Crystal, Space group, Method, Remark, Maximum zone-center phonon frequency (no LO-TO splitting) [1/cm]
tetragonal Ag1 O4 W1, I41/a, ML-DFT (r2SCAN), without LO-TO splitting, 919
trigonal Nb2 O9 Sr3 Ti1, P-3m1, ML-r2SCAN+U, without LO-TO splitting, 777
Cs3RbTh4S10, Cmce, ML-r2SCAN+rVV10, without LO-TO splitting, 349
triclinic Li6Si4O10·4H2O, P-1, ML-DFT (r2SCAN), without LO-TO splitting, 3775